Surrogate-model predictions for real and hypothetical materials (not calculations):

At the ML-r²SCAN+rVV10 level, monoclinic MnOI₂ [C2] (remark: without LO-TO splitting) shows an ω_max(Γ) of 542 cm⁻¹.
At the ML-DFT (r2SCAN) level, monoclinic YBa₂TaO₆ [Pc] (remark: without LO-TO splitting) shows an ω_max(Γ) of 802 cm⁻¹.